Surrogate-model predictions

α-quartz SiO2, Li_Si-Zr_Si complex; ML-estimated HSE06; Fermi-level-dependent binding energy at mid-gap: 1.34 eV
rutile TiO2, Ge on interstitial sites in the +2 charge state; surrogate r2SCAN; kinetic barrier to long-range diffusion: 0.8 eV
silicon, interstitial Fe paired with a N atom at an interstitial site; ML-HSE06; equilibrium binding energy at the valence band's top: 0.77 eV
monoclinic ZrO2 in P21/c, Ge_Zr-In_Zr pair; surrogate HSE06; binding energy (positive if they attract) (between neutral defects): 0.47 eV
β-Ga2O3, Ag atom occupying a Ga site next to a Ga interstitial; surrogate HSE06; binding energy (positive if they attract) (Fermi level at the host's own trapped hole's level): 0.59 eV
polar orthorhombic HfO2, I substituting for O and one N atom in an interstitial position side by side; ML-predicted HSE06; charge-conserving binding energy for I_O(+1) + N_i(+1) → I_O–N_i(+2): 0.17 eV
bixbyite In2O3, interstitial N as a nearest neighbour of S occupying one O site; ML-predicted HSE06; binding energy (positive if they attract) (S_O(+4) + N_i(+2) → S_O–N_i(+6)): -0.84 eV
α-Al2O3, Ge_Al-Na_Al complex; ML-predicted HSE06; charge-conserving binding energy for Ge_Al(+1) + Na_Al(0) → Ge_Al–Na_Al(+1): 0.52 eV